# Neural-network predictions for real and hypothetical materials

With ML-r2SCAN+rVV10, we obtain for DyCN2F [#63] a calculated density of 6.3 g/cm^3.

Calculations on BiCuNiSe3 [P212121] with ML-r2SCAN+rVV10 shifted to the HSE06 gap yield a 589 nm birefringence of 0.8.

With ML-DFT-r2SCAN, we obtain for ordered Ba0.5Ca0.5TiGeO5 [#4] (temp. 300 K) a median heat-carrier MFP of 20 nm.

With ML-DFT-r2SCAN, we obtain for Ga3Mg2NiZr2Sc [#38] an ω_p,min of 1.8 eV.

Calculations on amorphous Co50Fe31B19 with ML-DFT-r2SCAN (remark: a learned potential made the glass) yield an average distance between bonded atoms of 2.44 Å.

With ML-r2SCAN + spin-orbit coupling, we obtain for Tl6Li2Na17Br25 [#12] a conduction band spin splitting parameter α_c of 0.000 eV Å.

With ML-DFT-r2SCAN, we obtain for AgIr2Ba6 [#162] a K of 18 GPa.

With ML-r2SCAN+rVV10, we obtain for ScCa4Te3 [#221] a R(450 nm) of 21 %.

Calculations on Ga3Zn4PtBa2 [#160] with ML-DFT-r2SCAN yield a K of 56 GPa.

With ML-r2SCAN+rVV10 with HSE06 band edges, we obtain for a vacant silver site in VAg3Se3S [#160] (Δμ at the growth limit of lowest defect ΔH_f) (remark: further charges may be stable) an E_form at the VBM (q = -1) of 0.9 eV.

Calculations on Os2Ba3O10 [#12] with ML-DFT-r2SCAN yield a calculated density of 7.3 g/cm^3.

With ML-r2SCAN with HSE06 band edges, we obtain for hydrogen at an interstitial site in defect-spinel Al2S3 (Δμ at the growth limit of lowest defect ΔH_f) (remark: further charges may be stable) an E_form at the VBM (q = +1) of -0.2 eV.

Calculations on Sc2S [#139] with ML-DFT-r2SCAN yield an imaginary part of the interband dielectric function at 3 eV of 7.0.

Calculations on a neutral vacant oxygen site in Al2BaB4O12 [#15] (O-rich chemical potentials) with ML-DFT-r2SCAN yield a formation energy of the unrelaxed defect of 2.2 eV.

With ML-DFT-r2SCAN, we obtain for W7Ag8 [#136] a N(E_F) of 0.38 per eV per atom.

Calculations on lithium incorporated on the calcium sublattice in CaS [#225] (Δμ at the growth limit of lowest defect ΔH_f) with ML-r2SCAN with HSE06 band edges (remark: further charges may be stable) yield an E_form at the VBM (q = +2) of 1.4 eV.

Calculations on Mn3La3Si2BH2N [#129] with ML-DFT-r2SCAN yield a calculated density of 5.8 g/cm^3.

With ML-DFT-r2SCAN, we obtain for Ta3PrO9(100) [#12] (from the bulk band edges) (remark: 4f levels left out) an electron affinity χ of 3.9 eV.

Calculations on Na6PS5I [#9] with ML-DFT-r2SCAN yield a phonon contribution to the Helmholtz free energy (T = 298 K) of -20 meV/atom.

With ML-r2SCAN+rVV10 and r2SCAN, we obtain for ZnSiS3 [#12] a mean energy of the longitudinal polar phonons of 41 meV.

Calculations on BiAgSb [#12] with ML-DFT-r2SCAN yield a cohesive energy per atom of 2.5 eV/atom.

Calculations on Fr4H4Br3Cl3 [#6] with ML-r2SCAN+rVV10 shifted to the HSE06 gap yield a n(589 nm) of 1.7.

Calculations on Os(0001) on B-terminated rhenium diboride-structured ReB2(0001) with ML-r2SCAN+rVV10 (remark: this method failed a lab check) yield a work of adhesion (limited to the metal's work of cohesion) of 3.8 J/m2.

Calculations on pyrochlore Ru2Nd2O7 with ML-r2SCAN + spin-orbit coupling yield an energy separation of the spin-split conduction bands of 0 meV.